Surrogate-model predictions

Se(P) diffusing via V(P) with charge -2 in InP (F-43m) (zinc-blende) was studied in surrogate r2SCAN, where its migration barrier equals 2.41 eV.